Machine-learning estimates, not calculations

compound, space group, case, theory, remark, result
HZO, #7, "zirconium-site rhenium neighboring hafnium-site titanium, ordered arrangement of the alloy atoms", ML-estimated hybrid DFT (HSE06), shallow levels aren't counted, (1-/2-) CTL above the VBM 4.68 eV
4H-SiC, P63mc, Ru on C's site next to interstitial Li, ML-estimated hybrid DFT (HSE06), shallow levels aren't counted, (0/1-) CTL above the VBM 3.05 eV
monoclinic HfO2, P21/c, Sc on Hf's site next to interstitial Na, estimated hybrid DFT (HSE06), shallow levels aren't counted, (1+/0) CTL above the VBM 0.32 eV
alpha-quartz SiO2, P3221, Te on O's site next to Zr on Si's site, ML-hybrid DFT (HSE06), shallow levels aren't counted, (1-/2-) CTL above the VBM 7.38 eV
α-Al2O3, R-3c, B on Al's site next to B on Al's site, ML-hybrid DFT (HSE06), shallow levels aren't counted, (1+/0) CTL above the VBM 1.41 eV
2H-aluminum nitride, -, nitrogen-site chlorine neighboring aluminum-site lithium, ML-estimated hybrid DFT (HSE06), shallow levels aren't counted, (1+/0) CTL above the VBM 0.84 eV
diamond cubic Si, Fd-3m, interstitial Cr next to interstitial Cr, ML-predicted hybrid DFT (HSE06), shallow levels aren't counted, (2+/1+) CTL above the VBM 0.51 eV
m-zirconia, -, zirconium-site beryllium neighboring zirconium-site hafnium, estimated hybrid DFT (HSE06), shallow levels aren't counted, (1+/0) CTL above the VBM 0.77 eV
A-lanthanum oxide, -, lanthanum-site indium neighboring oxygen-site nitrogen, surrogate hybrid DFT (HSE06), shallow levels aren't counted, (2+/0) CTL above the VBM 2.2 eV
hexagonal gallium nitride, -, gallium-site magnesium neighboring gallium-site sodium, estimated hybrid DFT (HSE06), shallow levels aren't counted, (2-/3-) CTL above the VBM 1.9 eV
beta-silicon nitride, #176, silicon-site lithium neighboring a chromium interstitial, ML-hybrid DFT (HSE06), shallow levels aren't counted, (0/1-) CTL above the VBM 2.21 eV
IGZO, #10, "zinc-site magnesium neighboring a nitrogen interstitial, ordered arrangement of the alloy atoms", ML-estimated hybrid DFT (HSE06), shallow levels aren't counted, (1+/0) CTL above the VBM 1.64 eV
cuprite cuprous oxide, -, copper-site gallium neighboring copper-site phosphorus, surrogate hybrid DFT (HSE06), shallow levels aren't counted, (1+/0) CTL above the VBM 1.31 eV
hafnium silicate, #141, oxygen-site chlorine neighboring silicon-site copper, ML-hybrid DFT (HSE06), shallow levels aren't counted, (1+/0) CTL above the VBM 1.12 eV
hexagonal boron nitride, -, boron-site magnesium neighboring boron-site zirconium, ML-predicted hybrid DFT (HSE06), shallow levels aren't counted, (1-/2-) CTL above the VBM 5.11 eV
cubic gallium arsenide, -, arsenic-site selenium neighboring a vanadium interstitial, ML-hybrid DFT (HSE06), shallow levels aren't counted, (1+/0) CTL above the VBM 1.15 eV
cubic yttrium oxide, #206, yttrium-site beryllium neighboring oxygen-site chlorine, estimated hybrid DFT (HSE06), shallow levels aren't counted, (0/1-) CTL above the VBM 5.18 eV